Surrogate-model predictions

Ir (111)/CaWO$_4$ (112) interface / ML-predicted r2SCAN+rVV10 (remark: this method failed a lab check: a work of adhesion's change between two substrates) / work of separation 0.81 J/m²
Cu (110)/GaPO$_4$ (10$\bar{1}$0) / ML-predicted r2SCAN+rVV10 (remark: this method failed a lab check: work of separation) / work of separation 0.73 J/m²